# Estimates from a network trained on simulations for known or invented materials

ML-hybrid DFT (HSE06) run on FFeO4Se (C2/c), (10-1) face, from the bulk band edges finished: ionization potential (IP) = 10.3 eV